Rough figures, taken from calculations and perturbed at random.

Density functional theory with approximate r2SCAN+rVV10 with HSE06 band edges puts the electron barrier for a PrCd(111) contact to SrIn$_2$P$_2$(0001) (remark: this method failed a lab check: a barrier's change between two metals on one substrate; 4f levels left out) at 0.9 eV.
Q: What is the approximate dielectric-dependent hybrid + spin-orbit coupling electron barrier from the first layer into the second for LaScO3/KNb0.5Sb0.5O3 on BiAl0.25Sc0.75O3(001) (remark: this method failed a lab check: barrier for electrons)? A: -2.1 eV.
The approximate r2SCAN prediction for the transition level above valence band (+2/+1) of N on O's site next to a vacancy of O in MgO (Fm-3m) is 1.2 eV.
The electron barrier from the lower sheet into the upper for the 2D heterostructure ZrSeS/GeSe (remark: unreliable, as it has next to no gap), according to approximate r2SCAN+rVV10 with HSE06 band edges, is about -1.71 eV.
With approximate r2SCAN, the migration barrier (within the (0 0 1) plane) for interstitial F (F$_\text{i}$) diffusion in bulk 2H-WS$_2$ (singly negative) (remark: r2SCAN's barrier changed by -0.12 eV from the smaller supercell to the larger, so it may not be converged in the cell's size) is about 1.00 eV.
Within approximate HSE06, the migration barrier (in all three dimensions) for Ni migration by the interstitial mechanism in BN (F-43m, zinc-blende, charge 0) comes to 1.42 eV.
The approximate r2SCAN result for the free energy of segregation to grain boundaries of Rh with Sc in solid solution (450 K) is -0.3 eV.
For reference, the approximate HSE06 binding energy (positive if they attract) (between neutral defects) for a defect pair of B at the Si position and La at the Hf position in hafnon (HfSiO$_4$) is 1.6 eV.
Turning to wide sample 5 of the contact of amorphous Ti$_{0.50}$Si$_{0.50}$ on silicon with Si replaced by P at plane 4, site 7 (4 Si neighbours), the approximate r2SCAN (VASP, unrelaxed, cells: 2) shift of the electron barrier amounts to -0.6 eV.
In this work, the metastable transition level below conduction band (+2/+1) for a defect pair of F at the C position and Ti at the Si position in 4H-SiC at the approximate HSE06 level is about 2.3 eV.
Within the approximate r2SCAN+rVV10 with HSE06 band edges approximation, the conduction offset (film less substrate) for F-43m ScPtSb(110) on R-3m RbDyS2(10-14) (remark: 4f levels left out) takes the value about -0.60 eV.
Turning to a defect pair of Sn at the Ga position and Te at the As position in GaAs, the approximate r2SCAN transition level above valence band (+2/0) amounts to about 0.9 eV.
The valence offset (film less substrate) for a Mg$_3$NF$_3$(100)/Sb$_2$Te$_2$Se(0001) stack, according to approximate r2SCAN+rVV10 with HSE06 band edges, is about -1.6 eV.
System: V$_\text{O}$-mediated N$_\text{O}$ diffusion in wurtzite BeO (singly negative) (remark: At the highest saddle the closed shell isn't the lowest electronic state); functional: approximate HSE06; migration barrier (within the (0 0 1) plane): about 5.1 eV.
The segregation energy per defect that approximate r2SCAN (Ansatz) assigns to a Σ5(310) grain boundary in Co with Si in hole 1 is about -0.48 eV.
The top of the highest hop in which the guest moves obtained with approximate r2SCAN for V$_\text{P}$-mediated N$_\text{P}$ diffusion in InP (singly positive) is about 2.7 eV.
